Rough figures, taken from calculations and perturbed at random

HfZrO<sub>4</sub> [Pc, No. 7], W<sub>Hf</sub> center, modeled as an ordered alloy / approximate hybrid DFT (HSE06) / (+2/+1) CTL above the VBM 3.07 eV
GeO<sub>2</sub> [P3<sub>1</sub>21, No. 152], Ta hopping between interstitial positions, α-quartz, charge state +2, unpaired electrons: 1 / approximate DFT (r2SCAN) (remark: In r2SCAN a form with the displaced host atom further from the guest, or the host further rearranged, lies up to 0.3 eV below the lowest compact form) / migration barrier height along [0 0 1] 0.96 eV
monoclinic HfO<sub>2</sub> [P2<sub>1</sub>/c, No. 14], (In<sub>Hf</sub>–F<sub>i</sub>) defect complex / approximate hybrid DFT (HSE06) (remark: In_Hf–F_i can rearrange into a lower defect; F_i can rearrange into a lower defect) / binding energy E<sub>b</sub> (energy released on pairing) for (In<sub>Hf</sub>–F<sub>i</sub>)<sup>-2</sup> formed from In<sub>Hf</sub><sup>-1</sup> + F<sub>i</sub><sup>-1</sup> 0.24 eV
bixbyite Sc<sub>2</sub>O<sub>3</sub>, (Mg<sub>Sc</sub>–V<sub>Sc</sub>) defect complex / approximate hybrid DFT (HSE06) (remark: Mg_Sc–v_Sc(-4) may not be converged) / (-1/-4) CTL above the VBM 2.57 eV
wurtzite GaN, (Cd<sub>Ga</sub>–In<sub>Ga</sub>) defect complex / approximate hybrid DFT (HSE06) / binding energy E<sub>b</sub> (energy released on pairing) for (Cd<sub>Ga</sub>–In<sub>Ga</sub>)<sup>+1</sup> formed from Cd<sub>Ga</sub><sup>+1</sup> + In<sub>Ga</sub><sup>0</sup> -0.25 eV
4H-SiC, (V<sub>Si</sub>–F<sub>i</sub>) defect complex / approximate hybrid DFT (HSE06) (remark: v_Si–F_i(+1) can rearrange into a lower defect; v_Si–F_i can rearrange into a lower defect; v_Si can rearrange into a lower defect) / binding energy E<sub>b</sub> (energy released on pairing) for (V<sub>Si</sub>–F<sub>i</sub>)<sup>+1</sup> formed from V<sub>Si</sub><sup>0</sup> + F<sub>i</sub><sup>+1</sup> 3.49 eV
alpha-Al<sub>2</sub>O<sub>3</sub> [R-3c, No. 167], (C<sub>Al</sub>–La<sub>Al</sub>) defect complex / approximate hybrid DFT (HSE06) / binding energy E<sub>b</sub> (energy released on pairing) for Fermi energy at mid-gap 0.68 eV
hexagonal La<sub>2</sub>O<sub>3</sub>, (Sr<sub>La</sub>–Zr<sub>La</sub>) defect complex / approximate hybrid DFT (HSE06) (remark: the host may rearrange around Sr_La–Zr_La(+1)) / binding energy E<sub>b</sub> (energy released on pairing) for (Sr<sub>La</sub>–Zr<sub>La</sub>)<sup>+1</sup> formed from Sr<sub>La</sub><sup>0</sup> + Zr<sub>La</sub><sup>+1</sup> -0.08 eV
diamond cubic Si [Fd-3m, No. 227], (N<sub>Si</sub>–O<sub>i</sub>) defect complex / approximate hybrid DFT (HSE06) / binding energy E<sub>b</sub> (energy released on pairing) for (N<sub>Si</sub>–O<sub>i</sub>)<sup>0</sup> formed from N<sub>Si</sub><sup>0</sup> + O<sub>i</sub><sup>0</sup> 1.34 eV
alpha-quartz SiO<sub>2</sub> [P3<sub>2</sub>21, No. 154], P<sub>Si</sub> center / approximate hybrid DFT (HSE06) / (+1/-1) CTL below the CBM 1.38 eV
wurtzite AlN [P63mc], Hf on Al's site next to interstitial N / approximate hybrid DFT (HSE06) / (+1/0) CTL above the VBM 2.26 eV
BN [F-43m, No. 216], (C<sub>B</sub>–S<sub>N</sub>) defect complex / approximate hybrid DFT (HSE06) (remark: C_B–S_N can rearrange into a lower defect) / binding energy E<sub>b</sub> (energy released on pairing) for (C<sub>B</sub>–S<sub>N</sub>)<sup>+1</sup> formed from C<sub>B</sub><sup>0</sup> + S<sub>N</sub><sup>+1</sup> 1.08 eV
β-Si3N4 [P63/m], B on Si's site next to C on Si's site / approximate hybrid DFT (HSE06) (remark: some electrons of B_Si–C_Si(-4) may be the host's own; B_Si–C_Si(-4) may not be converged) / binding energy E<sub>b</sub> (energy released on pairing) for (B<sub>Si</sub>–C<sub>Si</sub>)<sup>-4</sup> formed from B<sub>Si</sub><sup>-1</sup> + C<sub>Si</sub><sup>-3</sup> -1.02 eV
β-Ga<sub>2</sub>O<sub>3</sub>, (Be<sub>Ga</sub>–Zn<sub>Ga</sub>) defect complex / approximate hybrid DFT (HSE06) / (-1/-2) CTL above the VBM 1.67 eV
wurtzite ZnO [P6<sub>3</sub>mc, No. 186], (Cu<sub>Zn</sub>–Sn<sub>Zn</sub>) defect complex / approximate hybrid DFT (HSE06) / binding energy E<sub>b</sub> (energy released on pairing) for (Cu<sub>Zn</sub>–Sn<sub>Zn</sub>)<sup>+1</sup> formed from Cu<sub>Zn</sub><sup>0</sup> + Sn<sub>Zn</sub><sup>+1</sup> 0.6 eV
2H-MoS<sub>2</sub>, (N<sub>S</sub>–V<sub>S</sub>) defect complex / approximate hybrid DFT (HSE06) / binding energy E<sub>b</sub> (energy released on pairing) for neutral pair from neutral constituents 0.88 eV